Estimates, from a fitted model

# ML-estimated bandgap [eV]; ML-estimated polycrystalline shear modulus [GPa]; ML-estimated Debye temperature [K]; ML-estimated dielectric constant ε_∞
Ca(RhS2)2 = 1.08 43.4 335 10.6
Gd1.98Sm0.02GeO5 = 5.49 48.8 360 3.71
Ga0.77Sb1.23Se0.3 = 0.60 25.0 230 13.2
In2S1.5Te1.5 = 1.62 12.7 175 6.9
MnNa2S8Sn3 = 1.67 16.6 236 5.7
Rb2Sn2Br3F3 = 3.31 8.3 145 3.30
Ba0.97Ge0.03MoO4 = 4.33 26.3 297 3.43
InIrTe = 0.55 51 232 16.0